Machine-learning estimates, not calculations

Formula	Theory	Work of separation [J m⁻²]
Fm-3m Rh2P(111)/I41md NbP(101)	ML-estimated r2SCAN+rVV10	2.9
Pnma CoB(210) on I4/mmm TiAl3(001)	ML-estimated r2SCAN+rVV10	4.38